crystal & symmetry & case & theory & remark & transition level above valence band (0/-1) [eV] \\
\hline
ZnCaSrP2 & Cmc2_1, #36 & aluminum-on-calcium substitution (Al(Ca)) & ML-r2SCAN with HSE06 band edges & further charges may be stable & 1.2 \\
Be2SrAs2 & P-3m1, #164 & arsenic vacancy defect (Vac(As)) & ML-HSE06 hybrid DFT & further charges may be stable & 1.4 \\
ordered AgInSe0.5S1.5 & C2, #5 & tin-on-indium substitution (Sn(In)) & ML-r2SCAN+rVV10 with HSE06 band edges & further charges may be stable & 1.5 \\
In3Ba3As5 & R-3c, #167 & indium self-interstitial (In(i)) & ML-HSE06 hybrid DFT & further charges may be stable & 1.2 \\
GaCsSb2 & Cmme, #67 & potassium-on-cesium substitution (K(Cs)) & ML-HSE06 hybrid DFT & further charges may be stable & 0.9 \\
SnHgLi2Te2Se2 & C2, #5 & lithium vacancy defect (Vac(Li)) & ML-r2SCAN+rVV10 with HSE06 band edges & further charges may be stable & 0.3 \\
PtBaO3 & P2_12_12_1, #19 & oxygen self-interstitial (O(i)) & ML-DD-RSH-CAM & further charges may be stable & 2.7 \\
CuBaSi2P3 & P2_1/m, #11 & carbon-on-phosphorus substitution (C(P)) & ML-HSE06 hybrid DFT & further charges may be stable & 0.1 \\
WMg3N4 & Pmn2_1, #31 & cobalt-on-magnesium substitution (Co(Mg)) & ML-DD-RSH-CAM & further charges may be stable & 4.6 \\
ordered BeGe0.5Sn0.5P2 & I-4, #82 & phosphorus vacancy defect (Vac(P)) & ML-HSE06 hybrid DFT & further charges may be stable & 1.1 \\
SnCdNa2Te4 & I-42m, #121 & sodium antisite on the cadmium site (Na(Cd)) & ML-HSE06 hybrid DFT & further charges may be stable & 0.1 \\
BiAl5P4 & P2_1, #4 & phosphorus vacancy defect (Vac(P)) & ML-r2SCAN with HSE06 band edges & further charges may be stable & 1.2 \\
CdAs2 & I4_122, #98 & carbon-on-arsenic substitution (C(As)) & ML-r2SCAN+rVV10 with HSE06 band edges & further charges may be stable & 0.2 \\
SnHfSi2O7 & C2, #5 & vanadium-on-hafnium substitution & ML-r2SCAN with HSE06 band edges & further charges may be stable & 1.3 \\
Sr4SbAsO & I4mm, #107 & nickel-on-strontium substitution (Ni(Sr)) & ML-HSE06 hybrid DFT & further charges may be stable & 0.5 \\
ordered Mg0.25Cd0.5Zn0.25Se & I-4, #82 & nitrogen-on-selenium substitution (N(Se)) & ML-r2SCAN+rVV10 with HSE06 band edges & further charges may be stable & 0.3 \\
GaAgS2 & P-4m2, #115 & phosphorus-on-sulfur substitution (P(S)) & ML-r2SCAN with HSE06 band edges & further charges may be stable & 1.1 \\
PtTiGe & F-43m, #216 & indium-on-germanium substitution (In(Ge)) & ML-r2SCAN with HSE06 band edges & further charges may be stable & 0.0 \\
BaSnP2O8 & C2/m, #12 & nitrogen-on-oxygen substitution (N(O)) & ML-HSE06 hybrid DFT & further charges may be stable & 2.7 \\
BaZn(GeO3)F2 & P63/m & O vacancy & ML-r2SCAN with HSE06 band edges & further charges may be stable & 5.3 \\
FeSe2 & Pnnm & N on Se's site & ML-HSE06 hybrid DFT & further charges may be stable & 1.0 \\
In2MnSeS3 & P1, #1 & nitrogen-on-sulfur substitution (N(S)) & ML-HSE06 hybrid DFT & further charges may be stable & 1.0 \\
AgBiSe2 & R-3m & N on Se's site & ML-r2SCAN with HSE06 band edges & further charges may be stable & 0.0 \\
Ba3Nb2O18P4 & P-1, #2 & molybdenum-on-niobium substitution (Mo(Nb)) & ML-r2SCAN with HSE06 band edges & further charges may be stable & 4.1 \\